# Surrogate-model predictions for possibly hypothetical materials

formula & theory & remark & estimated optical gap E_opt from Tauc extrapolation [eV] \\
\hline
Se0.51Ge0.41Te0.08 glass & ML-r²SCAN with HSE06's shift & a learned potential made the glass; this method failed a lab check & 1.1 \\
amorphous Zr73Si27 oxynitride with 21% N & ML-r²SCAN with HSE06's shift & a learned potential made the glass; this method failed a lab check & 3.9 \\
amorphous Te65Ta35 oxide & ML-r²SCAN with HSE06's shift & a learned potential made the glass; this method failed a lab check & 3.8 \\
Si0.71Bi0.29O1.86 glass & ML-r²SCAN with HSE06's shift & a learned potential made the glass; this method failed a lab check & 4.6 \\
Se0.83Sb0.09In0.08 glass & ML-r²SCAN with HSE06's shift & a learned potential made the glass; this method failed a lab check & 1.2 \\
amorphous Si86Mg14 oxynitride with 84% N & ML-r²SCAN with HSE06's shift & a learned potential made the glass; this method failed a lab check & 4.7 \\
Al0.71Mg0.25B0.04O1.38 glass & ML-r²SCAN with HSE06's shift & a learned potential made the glass; this method failed a lab check & 5.2 \\
titanium magnesium tantalum oxynitride glass (Ti0.52Mg0.38Ta0.1O0.636N0.689) & ML-r²SCAN with HSE06's shift & a learned potential made the glass; this method failed a lab check & 3.1 \\
Zr0.56Hf0.3Sr0.14O1.86 glass & ML-r²SCAN with HSE06's shift & a learned potential made the glass; this method failed a lab check & 5.2 \\
amorphous Ge19S8Te52Se21 & ML-r²SCAN with HSE06's shift & a learned potential made the glass; this method failed a lab check & 0.9 \\
Te0.83Sn0.17 glass & ML-r²SCAN with HSE06's shift & a learned potential made the glass; this method failed a lab check & 0.3 \\
Te0.53Ge0.24Ga0.23 glass & ML-r²SCAN with HSE06's shift & a learned potential made the glass; this method failed a lab check & 0.7 \\
Ge0.49Sb0.27Se0.24 glass & ML-r²SCAN with HSE06's shift & a learned potential made the glass; this method failed a lab check & 0.3 \\
amorphous As56Te29Se15 & ML-r²SCAN with HSE06's shift & a learned potential made the glass; this method failed a lab check & 0.8 \\
Al0.47Zr0.28Hf0.14Y0.11O1.71 glass & ML-r²SCAN with HSE06's shift & a learned potential made the glass; this method failed a lab check & 5.5 \\
Hf0.74As0.18Si0.08 glass & ML-r²SCAN with HSE06's shift & a learned potential made the glass; this method failed a lab check & 2.8 \\
Si0.51B0.42Zn0.07O1.72 glass & ML-r²SCAN with HSE06's shift & a learned potential made the glass; this method failed a lab check & 6.8 \\
Te0.71As0.16Ge0.11Si0.02 glass & ML-r²SCAN with HSE06's shift & a learned potential made the glass; this method failed a lab check & 0.7 \\
Sb0.37Ge0.24Te0.21Si0.18 glass & ML-r²SCAN with HSE06's shift & a learned potential made the glass; this method failed a lab check & 0.4 \\
Si0.48Se0.41Ge0.11 glass & ML-r²SCAN with HSE06's shift & a learned potential made the glass; this method failed a lab check & 1.5 \\
Ge0.5As0.23S0.2Te0.07 glass & ML-r²SCAN with HSE06's shift & a learned potential made the glass; this method failed a lab check & 0.5 \\
amorphous Ca21As49Te17Se13 & ML-r²SCAN with HSE06's shift & a learned potential made the glass; this method failed a lab check & 1.3 \\
hafnium aluminum oxynitride glass (Hf0.53Al0.47O0.757N0.672) & ML-r²SCAN with HSE06's shift & a learned potential made the glass; this method failed a lab check & 3.7 \\
Zr0.6Sr0.19Al0.13Ti0.08O1.75 glass & ML-r²SCAN with HSE06's shift & a learned potential made the glass; this method failed a lab check & 4.8 \\